Estimated by a model fitted to DFT

estimated HSE06 gives Al on Ga's site next to N on O's site in beta-Ga2O3 [C2/m] (remark: shallow levels aren't counted) a (4+/3+) level's depth below the conduction band minimum of 3.35 eV.

surrogate HSE06 gives the V$_\text{N}$-Ga$_\text{i}$ associate in wurtzite GaN (remark: shallow levels aren't counted) a (1+/0) level's depth below the conduction band minimum of 0.61 eV.

ML-predicted HSE06 predicts that the Mn$_\text{Ge}$-Mn$_\text{i}$ associate in α-quartz GeO$_2$ (remark: shallow levels aren't counted) has a (2+/1+) level's depth below the conduction band minimum of 3.54 eV.

estimated HSE06 gives the Cl$_\text{O}$-Mo$_\text{Zr}$ associate in monoclinic ZrO$_2$ [P2$_1$/c] (remark: shallow levels aren't counted) a (2+/1+) level's depth below the conduction band minimum of 2.28 eV.

ML-HSE06 gives B substituting for La adjacent to a vanadium interstitial defect in hexagonal La$_2$O$_3$ [P$\bar{3}$m1] (remark: shallow levels aren't counted) a (3+/2+) level's depth below the conduction band minimum of 2.33 eV.

surrogate HSE06 predicts that P on O's site next to interstitial Mn in ceria (CeO2) [Fm-3m] (remark: shallow levels aren't counted) has a (1−/2−) level's depth below the conduction band minimum of 0.01 eV.

surrogate HSE06 gives the Si$_\text{La}$-Sr$_\text{Al}$ associate in rhombohedral LaAlO$_3$ [R$\bar{3}$c] (remark: shallow levels aren't counted) a (4+/2+) level's depth below the conduction band minimum of 5.3 eV.

ML-predicted HSE06 gives the V$_\text{O}$-Co$_\text{i}$ associate in o-HfO$_2$ [Pca2$_1$] (remark: shallow levels aren't counted) a (3−/4−) level's depth below the conduction band minimum of 0.02 eV.

surrogate HSE06 predicts that the Ge$_\text{Sr}$-Mg$_\text{Ti}$ associate in tetragonal SrTiO$_3$ (remark: shallow levels aren't counted) has a (2+/0) level's depth below the conduction band minimum of 2.63 eV.

estimated HSE06 predicts that the V$_\text{C}$-F$_\text{i}$ associate in 4H-SiC (remark: shallow levels aren't counted) has a (0/1−) level's depth below the conduction band minimum of 0.8 eV.

ML-HSE06 gives the Ta$_\text{Ga}$-V$_\text{Zn}$ associate in Ga1 In1 O4 Zn1 [P2/m] (ordered alloy structure) (remark: shallow levels aren't counted) a (2+/1+) level's depth below the conduction band minimum of 2.53 eV.

ML-predicted HSE06 gives the Ca$_\text{Si}$-Zn$_\text{Si}$ associate in beta-Si$_3$N$_4$ (remark: shallow levels aren't counted) a (1+/0) level's depth below the conduction band minimum of 5.51 eV.